Surrogate-model predictions for possibly hypothetical materials.

We ran ML-r²SCAN on CsScMg6S8 (R-3m) (temperature: 300) and found that its average LTC at 300 K excluding isotope scattering, from r2SCAN Boltzmann transport calculations is 8 W/(m K).

When the (112̄1) facet of YCoGe (P6̄2m) is calculated with ML-RPBE, the RPBE adsorption energy of H is -0.9 eV.

We ran ML-r2SCAN, quasi-harmonic to first order on Sc₇Ga₄ (C2/m) and found that its average linear CTE at 300 K (r2SCAN) is 12 ×10⁻⁶ K⁻¹.

When the interface between W (110) and ZnTiO₃ (101̄4) is calculated with ML-r2SCAN+rVV10 (remark: this method failed a lab check), the work of separation (WoS) is 2.1 J/m2.

When amorphous Si58Al35Ge7 oxynitride with 27% N is calculated with ML-r2SCAN+rVV10 (remark: a learned potential made the glass), the energy of formation from the elements is -2.4 eV/atom.

When Ba₃TiRuO₆ (R3̄c) is calculated with ML-r2SCAN+U, the mean linear CTE at 300 K is 11 ×10⁻⁶ K⁻¹.

When MgBaSi2O6 (C2/c) is calculated with ML-HSE06, the predicted bandgap energy is 6.4 eV.

We ran ML-r²SCAN on MnMg on amorphous Al2O3 (remark: a learned potential made the glass) and found that its work per unit area to separate the interface without relaxation is 1.6 J/m2.